Estimated by a model fitted to DFT

ML-predicted HSE06 run on diamond cubic Si (Fd-3m), interstitial Cl next to interstitial Co (remark: shallow levels aren't counted) finished: +1/0 level relative to the VBM = 0.67 eV
ML-estimated HSE06 run on baddeleyite (ZrO2), As_Zr-H_i pair finished: binding energy (positive if they attract) (between neutral defects) = 2.94 eV
surrogate r2SCAN run on monoclinic HfO2, Be(Hf) diffusing via V(Hf) [-6] finished: migration enthalpy = 1.82 eV
ML-predicted HSE06 run on crystalline InGaZnO4, with Ga and Zn ordered in rows, interstitial Fe atom next to a single W atom replacing Ga (remark: shallow levels aren't counted) finished: depth of the +4/+3 level below the CBM = 1.67 eV